amorphous Al58Zr18P18Lu6 oxide was studied in ML-r2SCAN with HSE06's shift (remark: a learned potential made the glass; this method failed a lab check), where its predicted Tauc band gap equals 5.7 eV. a-Hf$_{21.6}$Al$_{15.7}$O$_{54.5}$N$_{8.2}$ was studied in ML-r2SCAN with HSE06's shift (remark: a learned potential made the glass; this method failed a lab check), where its predicted Tauc band gap equals 4.5 eV. Within ML-r2SCAN with HSE06's shift, a-Si0.6Ti0.4OxNy (N/(N+O) = 0.63) (remark: a learned potential made the glass; this method failed a lab check) is found to have a predicted Tauc band gap of 3.3 eV. Within ML-r2SCAN with HSE06's shift, a-Y$_{17.1}$Ta$_{14.4}$Al$_{2.7}$O$_{65.8}$ (remark: a learned potential made the glass; this method failed a lab check) is found to have a predicted Tauc band gap of 5.0 eV. amorphous Al oxynitride with 56% N was studied in ML-r2SCAN with HSE06's shift (remark: a learned potential made the glass; this method failed a lab check), where its predicted Tauc band gap equals 4.0 eV. Within ML-r2SCAN with HSE06's shift, a-Hf$_{18.4}$Si$_{6.1}$Zr$_{5.4}$Al$_{4.1}$O$_{66}$ (remark: a learned potential made the glass; this method failed a lab check) is found to have a predicted Tauc band gap of 5.5 eV. a-B$_{23.9}$Si$_{9.9}$P$_{2.9}$O$_{63.2}$ was studied in ML-r2SCAN with HSE06's shift (remark: a learned potential made the glass; this method failed a lab check), where its predicted Tauc band gap equals 8.0 eV. Within ML-r2SCAN with HSE06's shift, amorphous germanium-arsenic-sulfur (54 at.% Ge, 13 at.% As and 33 at.% S) (remark: a learned potential made the glass; this method failed a lab check) is found to have a predicted Tauc band gap of 0.6 eV. amorphous Ag20Sb10Te70 was studied in ML-r2SCAN with HSE06's shift (remark: a learned potential made the glass; this method failed a lab check), where its predicted Tauc band gap equals 0.4 eV. a-Si$_{23.4}$Pb$_{15.6}$O$_{57.9}$N$_{3}$ was studied in ML-r2SCAN with HSE06's shift (remark: a learned potential made the glass; this method failed a lab check), where its predicted Tauc band gap equals 4.2 eV. a-Si$_{22.3}$B$_{16}$Al$_{3.8}$O$_{24.9}$N$_{33}$ was studied in ML-r2SCAN with HSE06's shift (remark: a learned potential made the glass; this method failed a lab check), where its predicted Tauc band gap equals 4.9 eV. amorphous antimony-tellurium-selenium (51 at.% Sb, 41 at.% Te and 8 at.% Se) was studied in ML-r2SCAN with HSE06's shift (remark: a learned potential made the glass; this method failed a lab check), where its predicted Tauc band gap equals 0.5 eV. Within ML-r2SCAN with HSE06's shift, a-Ti$_{23.6}$Nb$_{8.3}$O$_{68.1}$ (remark: a learned potential made the glass; this method failed a lab check) is found to have a predicted Tauc band gap of 4.0 eV. a-Ta$_{26.2}$Ge$_{1.8}$Ba$_{1.5}$O$_{70.5}$ was studied in ML-r2SCAN with HSE06's shift (remark: a learned potential made the glass; this method failed a lab check), where its predicted Tauc band gap equals 4.7 eV. amorphous germanium-tellurium-sulfur (6 at.% Ge, 42 at.% Te and 52 at.% S) was studied in ML-r2SCAN with HSE06's shift (remark: a learned potential made the glass; this method failed a lab check), where its predicted Tauc band gap equals 0.8 eV. amorphous germanium-silicon-tellurium-sulfur (32 at.% Ge, 10 at.% Si, 24 at.% Te and 34 at.% S) was studied in ML-r2SCAN with HSE06's shift (remark: a learned potential made the glass; this method failed a lab check), where its predicted Tauc band gap equals 0.9 eV. a-Hf$_{21.5}$Ta$_{5.6}$Sc$_{4.3}$Ti$_{1.7}$O$_{66.9}$ was studied in ML-r2SCAN with HSE06's shift (remark: a learned potential made the glass; this method failed a lab check), where its predicted Tauc band gap equals 4.7 eV. amorphous Ti76Al18Zr6 oxide was studied in ML-r2SCAN with HSE06's shift (remark: a learned potential made the glass; this method failed a lab check), where its predicted Tauc band gap equals 4.1 eV. a-Pb$_{25.7}$Nb$_{12.4}$Bi$_{2}$O$_{59.8}$ was studied in ML-r2SCAN with HSE06's shift (remark: a learned potential made the glass; this method failed a lab check), where its predicted Tauc band gap equals 3.3 eV. a-Hf$_{21.1}$Si$_{12.6}$Mg$_{6.9}$O$_{29.7}$N$_{29.7}$ was studied in ML-r2SCAN with HSE06's shift (remark: a learned potential made the glass; this method failed a lab check), where its predicted Tauc band gap equals 3.7 eV. Within ML-r2SCAN with HSE06's shift, amorphous germanium-tellurium-selenium-sulfur (25 at.% Ge, 12 at.% Te, 41 at.% Se and 22 at.% S) (remark: a learned potential made the glass; this method failed a lab check) is found to have a predicted Tauc band gap of 1.6 eV. a-Ge$_{20.6}$Ti$_{4.2}$Si$_{3.9}$Ta$_{3.9}$O$_{67.3}$ was studied in ML-r2SCAN with HSE06's shift (remark: a learned potential made the glass; this method failed a lab check), where its predicted Tauc band gap equals 5.0 eV. amorphous P55Si45 oxide was studied in ML-r2SCAN with HSE06's shift (remark: a learned potential made the glass; this method failed a lab check), where its predicted Tauc band gap equals 7.6 eV. Within ML-r2SCAN with HSE06's shift, amorphous silicon-arsenic-tellurium (19 at.% Si, 34 at.% As and 47 at.% Te) (remark: a learned potential made the glass; this method failed a lab check) is found to have a predicted Tauc band gap of 0.9 eV. a-Hf$_{19.3}$Sr$_{11.1}$Ti$_{6.7}$O$_{63}$ was studied in ML-r2SCAN with HSE06's shift (remark: a learned potential made the glass; this method failed a lab check), where its predicted Tauc band gap equals 4.6 eV. Within ML-r2SCAN with HSE06's shift, a-Si$_{25.9}$Ba$_{7.9}$Zr$_{2.2}$O$_{64}$ (remark: a learned potential made the glass; this method failed a lab check) is found to have a predicted Tauc band gap of 6.0 eV. amorphous Ti56Sr25La19 oxide was studied in ML-r2SCAN with HSE06's shift (remark: a learned potential made the glass; this method failed a lab check), where its predicted Tauc band gap equals 4.5 eV. Within ML-r2SCAN with HSE06's shift, a-Sc$_{34.8}$Si$_{4.3}$O$_{60.9}$ (remark: a learned potential made the glass; this method failed a lab check) is found to have a predicted Tauc band gap of 5.5 eV. a-Ba$_{28.9}$Zr$_{15.6}$O$_{46.7}$N$_{8.9}$ was studied in ML-r2SCAN with HSE06's shift (remark: a learned potential made the glass; this method failed a lab check), where its predicted Tauc band gap equals 3.4 eV. a-Nb$_{10.6}$Hf$_{8.7}$Zr$_{6.6}$W$_{4.2}$O$_{69.8}$ was studied in ML-r2SCAN with HSE06's shift (remark: a learned potential made the glass; this method failed a lab check), where its predicted Tauc band gap equals 4.2 eV. Within ML-r2SCAN with HSE06's shift, a-Al$_{22.3}$Zr$_{10.9}$Ta$_{3.3}$O$_{63.5}$ (remark: a learned potential made the glass; this method failed a lab check) is found to have a predicted Tauc band gap of 5.2 eV. amorphous tantalum-antimony-selenium (38 at.% Ta, 2 at.% Sb and 60 at.% Se) was studied in ML-r2SCAN with HSE06's shift (remark: a learned potential made the glass; this method failed a lab check), where its predicted Tauc band gap equals 2.1 eV.